# Predictions of a model fitted to DFT

When F-43m CdTe(100) on Pmn21 Te2SO7(010) is calculated with ML-r2SCAN+rVV10 with HSE06 band edges, the VBO (CdTe relative to Te2SO7) is 4.1 eV. When C2/c Ta2O5(100) on P63/mmc MoTe2(0001) is calculated with ML-r2SCAN+rVV10 with HSE06 band edges, the VBO (Ta2O5 relative to MoTe2) is -3.4 eV. We ran ML-r2SCAN+rVV10 with HSE06 band edges on R-3m B(01-12) on I4/mmm Ca4P2O(001) and found that its VBO (B relative to Ca4P2O) is 1.0 eV. When the GaSb(110)/InSb(100) interface is calculated with ML-r2SCAN+rVV10 with HSE06 band edges, the VBO (GaSb relative to InSb) is 0.0 eV. When the KMgF3(100)/SrUO4(01-12) interface is calculated with ML-r2SCAN+rVV10 with HSE06 band edges, the VBO (KMgF3 relative to SrUO4) is -2.5 eV. We ran ML-r2SCAN+rVV10 with HSE06 band edges on Pmc21 AlGaN2(100) [wurtzite (11-20)] on P-3m1 AgScSe2(0001), fit 2 and found that its VBO (AlGaN2 relative to AgScSe2) is -1.7 eV. When Fm-3m LaN(100) on R-3m KLaTe2(0001) is calculated with ML-r2SCAN+rVV10 with HSE06 band edges, the VBO (LaN relative to KLaTe2) is 0.4 eV. When I4/mmm Ca4Bi2O(001) on I41/amd NbBO4(110) is calculated with ML-r2SCAN+rVV10 with HSE06 band edges, the VBO (Ca4Bi2O relative to NbBO4) is 4.4 eV.